Moreover, EuCd2Bi2 has an ML-estimated phonon thermal conductivity of 1.34 W/m·K.

Moreover, YbTi(NiSb)2 (F-43m) has an ML-estimated phonon thermal conductivity of 3.57 W/m·K.